Surrogate-model predictions

GaAs(100) (F4̄3m)/SrZnF₄(001) (I4₁/a) interface
functional: ML-estimated r2SCAN+rVV10
work of separation: 0.9 J/m²

MoB(001) (I4₁/amd)/ZnSiAs₂(110) (I4̄2d) interface
functional: ML-estimated r2SCAN+rVV10
remark: this method failed a lab check: work of separation
work of separation: 1.9 J/m²